Surrogate-model predictions for materials that may not exist (not first-principles results):

According to ML-r2SCAN+rVV10 with HSE06 band edges, P63/mmc Ti3AlC2(0001) on I41/a BaMoO4(101) (remark: this method failed a lab check) has an electron injection barrier of 0.36 eV.
At the ML-r2SCAN+rVV10 with HSE06 band edges level, a film of P63/mmc Zn(0001) on P21/c LaTaO4(100), coincidence cell 3 (remark: this method failed a lab check) shows an electron injection barrier of 0.91 eV.
According to ML-r2SCAN+rVV10 with HSE06 band edges, a film of P6/mmm SrPd5(10-10) on Cmcm CaSO4(010) (remark: this method failed a lab check) has an electron injection barrier of 3.47 eV.
At the ML-r2SCAN+rVV10 with HSE06 band edges level, a film of Pm-3m NiAl(111) on P-31m Li2ZrF6(10-10) (remark: this method failed a lab check) shows an electron injection barrier of 1.56 eV.
According to ML-r2SCAN+rVV10 with HSE06 band edges, P21/m Nb2Se3(10-1) on P21 HfZrO4(001) [ferroelectric hafnia (100)] (remark: this method failed a lab check) has an electron injection barrier of 2.00 eV.
According to ML-r2SCAN+rVV10 with HSE06 band edges, Fm-3m CoSi2(110) on I4/mcm TlInSe2(100), fit 3 (remark: this method failed a lab check) has an electron injection barrier of 0.16 eV.
At the ML-r2SCAN+rVV10 with HSE06 band edges level, Fm-3m Pd(111) on Ia-3 Dy2O3(110) (remark: this method failed a lab check; 4f levels left out) shows an electron injection barrier of 2.79 eV.
At the ML-r2SCAN+rVV10 with HSE06 band edges level, a film of R-3m Bi(0001) on I-42d CdSnP2(110) (remark: this method failed a lab check) shows an electron injection barrier of 0.42 eV.
According to ML-r2SCAN+rVV10 with HSE06 band edges, a film of Fm-3m Cu(100) on P63/m Si3N4(0001) (remark: this method failed a lab check) has an electron injection barrier of 4.32 eV.
At the ML-r2SCAN+rVV10 with HSE06 band edges level, Fm-3m VN(100) on Pnma SnS(100) (remark: this method failed a lab check) shows an electron injection barrier of 0.13 eV.
At the ML-r2SCAN+rVV10 with HSE06 band edges level, P4/mmm SrNb4O6(001) on C2/c Bi2Se3O10(110) (remark: this method failed a lab check) shows an electron injection barrier of 0.69 eV.
At the ML-r2SCAN+rVV10 with HSE06 band edges level, a film of Pm-3m FeCo(110) on I4/mmm Tb2O2Te(103) (remark: this method failed a lab check; 4f levels left out) shows an electron injection barrier of 0.54 eV.
According to ML-r2SCAN+rVV10 with HSE06 band edges, a film of P63/mmc V2AlC(0001) on F-43m InSb(110) (remark: this method failed a lab check) has an electron injection barrier of -0.32 eV.
According to ML-r2SCAN+rVV10 with HSE06 band edges, a film of P63/mmc Mg(0001) on P21/m TiSe3(001) (remark: this method failed a lab check) has an electron injection barrier of 0.23 eV.
At the ML-r2SCAN+rVV10 with HSE06 band edges level, a film of Pm-3m HfRu(111) on P63/mmc CaIn2P2(0001) (remark: this method failed a lab check) shows an electron injection barrier of 1.04 eV.
At the ML-r2SCAN+rVV10 with HSE06 band edges level, a film of P4/mmm FeNi(001) on R-3m Bi2Se3(0001) (remark: this method failed a lab check) shows an electron injection barrier of -0.67 eV.
According to ML-r2SCAN+rVV10 with HSE06 band edges, a film of R-3 Mo3Te4(01-12) on P42/mnm SnO2(100), coincidence cell 2 (remark: this method failed a lab check) has an electron injection barrier of -0.18 eV.
According to ML-r2SCAN+rVV10 with HSE06 band edges, P-3m1 Sc2C(01-11) on Pnma Bi2S3(100) (remark: this method failed a lab check) has an electron injection barrier of -0.10 eV.
According to ML-r2SCAN+rVV10 with HSE06 band edges, Pbcn V2C(010) on P-4m2 Si3Ge(112) [diamond structure (110)] (remark: this method failed a lab check) has an electron injection barrier of 0.49 eV.
According to ML-r2SCAN+rVV10 with HSE06 band edges, a film of Fm-3m Pd(110) on P21/c CaTiSiO5(100) (remark: this method failed a lab check) has an electron injection barrier of 0.91 eV.
According to ML-r2SCAN+rVV10 with HSE06 band edges, a film of P63/mmc Mo2GaC(0001) on I4/mcm CsN3(100) (remark: this method failed a lab check) has an electron injection barrier of 2.07 eV.
At the ML-r2SCAN+rVV10 with HSE06 band edges level, a film of P63/mmc Tc(0001) on Fm-3m Mg2Sn(111) (remark: this method failed a lab check) shows an electron injection barrier of -0.17 eV.
At the ML-r2SCAN+rVV10 with HSE06 band edges level, Im-3m Ta(110) on Fm-3m Na2O(110) (remark: this method failed a lab check) shows an electron injection barrier of -0.08 eV.
At the ML-r2SCAN+rVV10 with HSE06 band edges level, Cmcm TiSi2(021) on I-42d SiO2(100), fit 2 (remark: this method failed a lab check) shows an electron injection barrier of 2.97 eV.